Neural-network predictions for possibly hypothetical materials (not first-principles results).

Q: What does ML-DFT (r2SCAN) give for Cr7Ge [#123]?
A: The predicted band gap is 0.00 eV.

Task: estimate the ML-hybrid DFT (HSE06) result for B7Cu3O13 [#219].
Answer: predicted band gap 1.68 eV